Estimates from a network trained on simulations for known or invented materials (not simulated directly):

| Formula | Symmetry | Theory | Predicted band gap [eV] |
|---|---|---|---|
| Cu2Al2TeS3 | C2 | ML-QSGW | 3.10 |
| Ba3NiZr2O8 | P-3m1, #164 | ML-HSE | 4.97 |
| Sn2OS3 | R-3m, #166 | ML-HSE | 1.98 |
| Pb8Pd23TiO32 | I-4m2, #119 | ML-HSE | 0.23 |
| K3SrTl3Cd3Br20 | Cmmm, #65 | ML-HSE | 1.84 |
| La2Al7MoPdRu6 | I4/mmm | ML-HSE | 0.00 |
| CaCd3Ag8F18 | I4mm | ML-HSE | 0.05 |
| Fe6Ni5Ga | Cmmm | ML-HSE | 0.00 |
| NaIn5Te4Se4 | Amm2, #38 | ML-HSE | 1.72 |
| Al2Te | C2/m, #12 | ML-HSE | 0.00 |
| Na2LiPt2O6 | C2/m, #12 | ML-HSE | 0.00 |
| KCaRhCl6 | P-31c, #163 | ML-HSE | 3.67 |
| Be2CoSi4S3 | P4_2/m, #84 | ML-HSE06+D3 | 0.85 |
| Ag3SF6 | Cmc21 | ML-HSE | 0.00 |
| HgMnI4 | R3m, #160 | ML-HSE | 2.12 |
| Sr4InTaO8 | Cmmm, #65 | ML-HSE | 5.12 |
| LiGdSeS | R3m, #160 | ML-HSE | 2.60 |
| Cs2TlYI6 | P4_122, #91 | ML-HSE | 3.78 |
| Y3LuAs4Pd6O22 | C2, #5 | ML-DD-r2SCANH with spin-orbit coupling | 2.49 |
| NaZnMoO4F | C2/c | ML-HSE | 5.18 |
| MgGeH8C7Cl5 | P2_1, #4 | ML-HSE | 3.26 |
| RbCl2F7 | P-1 | ML-HSE | 4.95 |
| Rb2AgCrSe4 | Fddd, #70 | ML-HSE | 0.16 |
| Y8Si3Te3S | R-3m, #166 | ML-HSE | 0.00 |
| Y2Sc6GaN9 | R-3, #148 | ML-HSE | 1.36 |
| Hg27S26Sb | F-43m, #216 | ML-HSEsol | 0.00 |
| C12H8I2CoN4 | Fdd2, #43 | ML-HSE | 3.03 |
| Bi2TeSI2 | Pm | ML-HSE | 1.86 |
| Li6CoCl8 | R-3m, #166 | ML-HSE | 4.35 |
| MnInGaAlO6 | P3m1, #156 | ML-DD-RSH-CAM with spin-orbit coupling | 3.52 |
| LiBaScMoO6 | P2_1, #4 | ML-HSE | 3.67 |
| C8H10N4O5 | P-1, #2 | ML-HSE | 3.56 |